At the ML-DFT (r2SCAN) level, the calcium bismuth tantalum oxide Ca2BiTaO6 (R-3, rhombohedral) shows a hole mass of 0.8 m_e.

At the ML-r²SCAN+rVV10 level, Tl3TaSe4 (I-43m) (at 300 K) shows an isotopically pure lattice thermal conductivity of 0.4 W/(m K).

According to ML-r²SCAN with hybrid band edges, the amorphous BYO3/4H-SiC interface (remark: a learned potential made the glass; this method failed a lab check) has an electron barrier of 1.4 eV.

According to ML-DFT (r2SCAN), a neutral N vacancy in Ti2Sn2N (R-3m) (N-rich) has a formation energy of 3.7 eV.